Q: What does ML-DFT-r2SCAN give for Y2C on BeTe(110)?
A: The areal energy density of the interface is -0.9 J/m².

Q: What does ML-DFT-r2SCAN give for AlSb(001) with an In overlayer?
A: The areal energy density of the interface is 0.3 J/m².